{"formula": "Ta6N5", "sg": "Cmmm", "xc": "ML-r²SCAN", "estimated VBM–CBM gap [eV]": 0.00}
{"formula": "Zn on O-terminated diamond(001)", "xc": "ML-r²SCAN", "specific interfacial energy [J m-2]": -2.15}